Neural-network predictions for possibly hypothetical materials (not first-principles results):

With ML-r2SCAN+D3, we obtain for non-crystalline As–Sb–Te–Se (34 at.% As, 20 at.% Sb, 31 at.% Te and 15 at.% Se) (remark: a learned potential made the glass) a formation energy per atom of 0.04 eV/atom. Calculations on the Y (10-10)–WSSe monolayer (Se side down) interface with ML-r2SCAN+rVV10 yield an unrelaxed W_sep of 1.39 J/m². With ML-HSE06, we obtain for N on Te's site in Al3InAg2Te4As2 (P-1) (remark: further charges may be stable) a (0/+1) level relative to the valence band maximum of 0.01 eV. Calculations on a (001)-oriented surface of scandium titanium niobium nitride Sc3Ti2NbN6 (C2/m) with an ML model of the study of adsorption in HSE06 (starting from r2SCAN's structures) yield a HSE06 adsorption energy of H of -0.90 eV. With ML-r2SCAN with HSE06's shift, we obtain for non-crystalline SiBaAlOx (Si:Ba:Al = 67:19:14) (remark: a learned potential made the glass; this method failed a lab check) a predicted optical band gap (Tauc) of 6.49 eV. With ML-r2SCAN+U, we obtain for the zinc ruthenium fluoride ZnRuF5 (C2/c) an effective mass of electrons of 12.5 m₀. Calculations on LaRh2 on 6H-SiC(000-1) with ML-r2SCAN with HSE06 band edges (remark: this method failed a lab check) yield a barrier height ΦBn of 1.09 eV. With ML-r2SCAN, we obtain for Y8SiP3Se4 (R-3m) a shear modulus G of 56 GPa.